# Machine-learning estimates for materials that may not exist

With ML-DD-RSH-CAM, we obtain for interstitial H in Ca3SiO (Pnma) (remark: further charges may be stable) a transition level above valence band (+1/0) of 0.52 eV. Calculations on O vacancy in Ba3(BO3)As (P63/mmc) with ML-DD-RSH-CAM (remark: further charges may be stable) yield a transition level above valence band (+1/0) of 1.16 eV. With ML-r2SCAN with HSE06 band edges, we obtain for N incorporated on the O sublattice (NO) in NaZnPO4 (P2_1/c) (remark: further charges may be stable) a transition level above valence band (+1/0) of 0.89 eV. Calculations on an O-site vacancy (VO) in Bi2W3O10(TeO3)2 (C2/c) with ML-r2SCAN with HSE06 band edges (remark: further charges may be stable) yield a transition level above valence band (+1/0) of 2.99 eV. With ML-r2SCAN with HSE06 band edges, we obtain for a S-on-Ba antisite defect (SBa) in Y2BaS4 (Pnma) (remark: further charges may be stable) a transition level above valence band (+1/0) of 0.56 eV. Calculations on As incorporated on the O sublattice (AsO) in BaSi4O9 (P-6c2) with ML-r2SCAN with HSE06 band edges (remark: further charges may be stable) yield a transition level above valence band (+1/0) of 2.40 eV. Calculations on the S self-interstitial (S_i) in YSF (P4/nmm) with ML-HSE (remark: further charges may be stable) yield a transition level above valence band (+1/0) of 0.73 eV. With ML-r2SCAN with HSE06 band edges, we obtain for a Pb-site vacancy (VPb) in Pb2AlNbO6 (Fm-3m) (remark: further charges may be stable) a transition level above valence band (+1/0) of 0.40 eV.